Estimated by a model fitted to DFT

We ran surrogate r2SCAN+rVV10 on hexagonal magnesium(101̄0) on top of orthorhombic titanium monoboride (001) and found that its work of separation is 2.76 J/m².

When zirconium(0001) in contact with TiAl-terminated antiperovskite-structured Ti₃AlN(111) is calculated with surrogate r2SCAN+rVV10 (remark: this method has passed no lab check, and failed one on pairs that react), the work of separation is 3.86 J/m².

We ran surrogate r2SCAN+rVV10 on cubic nickel(111) on top of cubic silver oxide (110) (remark: this method failed a lab check: work of separation) and found that its work of separation is 2.52 J/m².

We ran surrogate r2SCAN+rVV10 on trigonal CaMg₂As₂(101̄1) on top of rhombohedral thallium bismuth telluride (011̄2) and found that its work of separation is 0.45 J/m².

We ran surrogate r2SCAN+rVV10 on Pm-3m HfRu(111) on P-4m2 Ga2AsP(001) [zincblende (100)] (remark: this method failed a lab check: work of separation) and found that its work of separation is 3.39 J/m².

When tetragonal molybdenum dioxide (101) on top of orthorhombic divanadium carbide (010) is calculated with surrogate r2SCAN+rVV10, the work of separation is 4.3 J/m².

When cubic scandium monosulfide (100) on top of rhombohedral cesium oxide (0001) is calculated with surrogate r2SCAN+rVV10 (remark: this method failed a lab check: work of separation), the work of separation is 0.3 J/m².

We ran surrogate r2SCAN+rVV10 on rhombohedral PtCoO₂(011̄2) on top of cubic aluminum phosphide (110) (remark: this method failed a lab check: work of separation) and found that its work of separation is 1.47 J/m².